C28H40O2 (P-1), Cl on O's site, in the growth that favours it most
functional: ML-r2SCAN with HSE06 band edges
remark: further charges may be stable
formation energy with the Fermi level at midgap: 1.58 eV

BaLi₂S₃SeSn (P1, #1), potassium substituting for barium, in the growth that favours it most
functional: ML-r2SCAN+rVV10 with HSE06 band edges
remark: further charges may be stable
formation energy with the Fermi level at midgap: 0.00 eV

Li₃O₄Sb (P2/c, #13), nickel substituting for lithium, in the growth that favours it most
functional: ML-r2SCAN with HSE06 band edges
remark: further charges may be stable
formation energy with the Fermi level at midgap: -0.04 eV

Ba₂Ca₄O₄₈Ti₂₁ (C2/c, #15), calcium vacancy, in the growth that favours it most
functional: ML-r2SCAN with HSE06 band edges
remark: further charges may be stable
formation energy with the Fermi level at midgap: 1.85 eV